Estimates from a network trained on simulations for possibly hypothetical materials.

Within ML-r²SCAN+rVV10, Ca3LaAs3 (P213) (temperature: 300) is found to have a r2SCAN-BTE orientationally averaged lattice thermal conductivity at room temperature in the isotopically pure limit of 1.87 W/m·K.

GaBiTeS (P63mc, #186) (T = 300 K) was studied in ML-r²SCAN+rVV10, where its lattice thermal conductivity without isotope scattering equals 2.54 W/m·K.

NaNiC2 (C2/m, #12) (T = 300 K) was studied in ML-r²SCAN+U, where its lattice thermal conductivity without isotope scattering equals 11.4 W/m·K.

InP3O9 (P21/m) was studied in ML-r²SCAN, where its r2SCAN-BTE orientationally averaged lattice thermal conductivity at room temperature in the isotopically pure limit equals 1.60 W/m·K.

Within ML-r²SCAN+rVV10, KSb2Se4 (P-1, #2) is found to have a r2SCAN-BTE orientationally averaged lattice thermal conductivity at room temperature in the isotopically pure limit of 0.65 W/m·K.

Within ML-r²SCAN, MgCa4S5 (I-4) (temperature: 300) is found to have a r2SCAN-BTE orientationally averaged lattice thermal conductivity at room temperature in the isotopically pure limit of 7.8 W/m·K.

SrLaAgS3 (Cmcm, #63) (temperature: 300) was studied in ML-r²SCAN+rVV10, where its r2SCAN-BTE orientationally averaged lattice thermal conductivity at room temperature in the isotopically pure limit equals 1.32 W/m·K.

Within ML-r²SCAN, MnIn2Se3Te (Pc, #7) (T = 300 K) is found to have a lattice thermal conductivity without isotope scattering of 2.89 W/m·K.

Within ML-r²SCAN, Sr6CaPd(LaO3)6 (R-3, #148) (T = 300 K) is found to have a lattice thermal conductivity without isotope scattering of 2.16 W/m·K.

Sn4TeS3 (Amm2, #38) (T = 300 K) was studied in ML-r²SCAN+rVV10, where its lattice thermal conductivity without isotope scattering equals 1.30 W/m·K.

Tl2MgSnS4 (I-42m) (temperature: 300) was studied in ML-r²SCAN+rVV10, where its r2SCAN-BTE orientationally averaged lattice thermal conductivity at room temperature in the isotopically pure limit equals 0.67 W/m·K.

Within ML-r²SCAN, BaSn(PO4)2 (C2/c, #15) (T = 300 K) is found to have a lattice thermal conductivity without isotope scattering of 2.12 W/m·K.

Ba3CoH9C7S3N5 (Pm, #6) was studied in ML-r²SCAN, where its r2SCAN-BTE orientationally averaged lattice thermal conductivity at room temperature in the isotopically pure limit equals 1.03 W/m·K.

AuTiF6 (P-1, #2) (T = 300 K) was studied in ML-r²SCAN+U, where its lattice thermal conductivity without isotope scattering equals 2.09 W/m·K.

Within ML-r²SCAN, GaOF (Pmn21, #31) (temperature: 300) is found to have a r2SCAN-BTE orientationally averaged lattice thermal conductivity at room temperature in the isotopically pure limit of 7.6 W/m·K.

SrMgSi (Pnma, #62) (T = 300 K) was studied in ML-r²SCAN, where its lattice thermal conductivity without isotope scattering equals 3.7 W/m·K.

Within ML-r²SCAN, Rb9Be3ReO11 (Cc, #9) (T = 300 K) is found to have a lattice thermal conductivity without isotope scattering of 0.58 W/m·K.

Within ML-r²SCAN+rVV10, Y2BeS4 (Fd-3m, #227) is found to have a r2SCAN-BTE orientationally averaged lattice thermal conductivity at room temperature in the isotopically pure limit of 5.9 W/m·K.

LiAg2AsSe4 (I-42m) was studied in ML-r²SCAN, where its r2SCAN-BTE orientationally averaged lattice thermal conductivity at room temperature in the isotopically pure limit equals 0.46 W/m·K.

CdAl3Sb5 (Pna21, #33) (T = 300 K) was studied in ML-r²SCAN+rVV10, where its lattice thermal conductivity without isotope scattering equals 5.0 W/m·K.

MgAl2Te4 (I-4, #82) was studied in ML-r²SCAN, where its r2SCAN-BTE orientationally averaged lattice thermal conductivity at room temperature in the isotopically pure limit equals 5.1 W/m·K.

Within ML-r²SCAN, H7C3N7O6 (Pc, #7) is found to have a r2SCAN-BTE orientationally averaged lattice thermal conductivity at room temperature in the isotopically pure limit of 1.60 W/m·K.

Within ML-r²SCAN+rVV10, K2AgGaAs2 (Ibam) (at 300 K) is found to have a lattice thermal conductivity without isotope scattering of 1.13 W/m·K.

Li2Cd3(SeO3)4 (Fdd2, #43) was studied in ML-r²SCAN, where its r2SCAN-BTE orientationally averaged lattice thermal conductivity at room temperature in the isotopically pure limit equals 1.04 W/m·K.

Ba2CrNbO6 (Fm-3m, #225) (T = 300 K) was studied in ML-r²SCAN+U, where its lattice thermal conductivity without isotope scattering equals 10.6 W/m·K.

BeScAlO4 (Pnma, #62) was studied in ML-r²SCAN, where its r2SCAN-BTE orientationally averaged lattice thermal conductivity at room temperature in the isotopically pure limit equals 15.1 W/m·K.

AlTe (R-3m, #166) (temperature: 300) was studied in ML-r²SCAN+rVV10, where its r2SCAN-BTE orientationally averaged lattice thermal conductivity at room temperature in the isotopically pure limit equals 15.0 W/m·K.

NaPrScSbO6 (Pc, #7) was studied in ML-r²SCAN, where its r2SCAN-BTE orientationally averaged lattice thermal conductivity at room temperature in the isotopically pure limit equals 3.7 W/m·K.

Ca2Nb2O7 (P21) (temperature: 300) was studied in ML-r²SCAN, where its r2SCAN-BTE orientationally averaged lattice thermal conductivity at room temperature in the isotopically pure limit equals 2.25 W/m·K.

Within ML-r²SCAN, Ba2Y2S5 (P2/m) (at 300 K) is found to have a lattice thermal conductivity without isotope scattering of 2.94 W/m·K.

Within ML-r²SCAN+D4, ScSiTe4 (P-1, #2) (temperature: 300) is found to have a r2SCAN-BTE orientationally averaged lattice thermal conductivity at room temperature in the isotopically pure limit of 1.43 W/m·K.

TbOI (P4/nmm, #129) was studied in ML-r²SCAN+rVV10, where its r2SCAN-BTE orientationally averaged lattice thermal conductivity at room temperature in the isotopically pure limit equals 5.9 W/m·K.